Surrogate-model predictions

Within surrogate r2SCAN+rVV10, LiTaO<sub>3</sub>(11-20) (R3c) covered by Ru(10-11) (P6<sub>3</sub>/mmc) (remark: this method failed a lab check: work of separation) is found to have a W<sub>sep</sub> of 1.8 J/m^2.